These calculated values have been blurred a little, so none is exact.

Method: approximate HSE06; property: binding energy (positive if they attract) (Al_B(0) + C_N(+1) → Al_B–C_N(+1)); structure: a defect pair of Al incorporated on the B sublattice and C incorporated on the N sublattice in h-boron nitride; value: about 0.9 eV.
Within the approximate PBE0 approximation, the binding energy (positive if they attract) (N_O(0) + Li_i(+1) → N_O–Li_i(+1)) for a defect pair of N incorporated on the O sublattice and a Li interstitial in wurtzite zinc oxide (No. 186) takes the value about 0.4 eV.
For a defect pair of F incorporated on the O sublattice and Ti incorporated on the Hf sublattice in m-hafnium oxide, approximate HSE06 gives the binding energy (positive if they attract) (F_O(+1) + Ti_Hf(0) → F_O–Ti_Hf(+1)) as 0.25 eV.
The approximate HSE06 functional places the binding energy (positive if they attract) (Fermi level at the conduction band's bottom) for a defect pair of S incorporated on the O sublattice and Zr incorporated on the Ga sublattice in β-gallium oxide at -0.48 eV.
System: a defect pair of Y incorporated on the Hf sublattice and a Cu interstitial in baddeleyite-type hafnium oxide; functional: approximate r²SCAN; binding energy (positive if they attract) (Y_Hf(-1) + Cu_i(+3) → Y_Hf–Cu_i(+2)): about 0.8 eV.
Within the approximate r²SCAN approximation, the binding energy (positive if they attract) (C_Al(-3) + Y_Al(0) → C_Al–Y_Al(-3)) for C on Al's site next to Y on Al's site in α-Al2O3 (R-3c) (remark: C_Al–Y_Al(-3) can rearrange into a lower defect; C_Al–Y_Al(-3) is lower with its parts further apart; C_Al–Y_Al(-3) has rearranged away from the named sites; the host may rearrange around C_Al(-3)) takes the value about 0.36 eV.
Within the approximate HSE06 approximation, the binding energy (positive if they attract) (Fermi level at the valence band's top) for a defect pair of C incorporated on the As sublattice and an Al vacancy in zinc-blende aluminum arsenide (No. 216) (remark: C_As–v_Al(0) can rearrange into a lower defect; C_As–v_Al can rearrange into a lower defect; v_Al(+1) can rearrange into a lower defect; v_Al can rearrange into a lower defect) takes the value about 0.47 eV.
Approximate PBE0 puts the binding energy (positive if they attract) (Ga_Hf(-1) + W_Hf(-3) → Ga_Hf–W_Hf(-4)) for Ga on Hf's site next to W on Hf's site in HfZrO4 (Pc, an ordered alloy) (remark: some electrons of Ga_Hf–W_Hf(-4) may be the host's own; some electrons of W_Hf(-3) may be the host's own; a level of Ga_Hf–W_Hf may be missing) at about 0.0 eV.
When a defect pair of In incorporated on the Hf sublattice and an O vacancy in monoclinic hafnium oxide (No. 14) is treated with approximate PBE0, the binding energy (positive if they attract) (In_Hf(-1) + v_O(-1) → In_Hf–v_O(-2)) is about 1.15 eV.
The approximate r²SCAN value of the binding energy (positive if they attract) (Al_Si(-1) + Mg_Si(-1) → Al_Si–Mg_Si(-2)) for Al on Si's site next to Mg on Si's site in β-Si3N4 (P63/m) is -0.20 eV.
In this work, the binding energy (positive if they attract) (Ge_Zr(0) + La_Zr(-1) → Ge_Zr–La_Zr(-1)) for Ge on Zr's site next to La on Zr's site in monoclinic ZrO2 (P21/c) at the approximate HSE06 level is 0.70 eV.
For a system consisting of an oxygen divacancy in cubic scandium oxide, the approximate r²SCAN binding energy (positive if they attract) (v_O(0) + v_O(0) → v_O–v_O(0)) is 0.38 eV.
The approximate HSE06 result for the binding energy (positive if they attract) (Fermi level at the valence band's top) of a defect pair of Si incorporated on the Ga sublattice and Si incorporated on the Ga sublattice in CuAu-I ordered InGaAs2 (ordered arrangement of the alloy atoms) (remark: Si_Ga–Si_Ga(+2) can rearrange into a lower defect) is 0.01 eV.
Estimated binding energy (positive if they attract) (v_Mg(0) + v_Mg(0) → v_Mg–v_Mg(0)) for a magnesium divacancy in magnesium oxide (MgO) (No. 225) (remark: v_Mg–v_Mg(0) can rearrange into a lower defect; the host may rearrange around v_Mg–v_Mg(0)) (approximate HSE06): 1.39 eV.
If you need the binding energy (positive if they attract) (F_O(+1) + N_O(+1) → F_O–N_O(+2)) for a defect pair of F incorporated on the O sublattice and N incorporated on the O sublattice in theta-alumina (No. 12), approximate HSE06 gives about 0.06 eV.
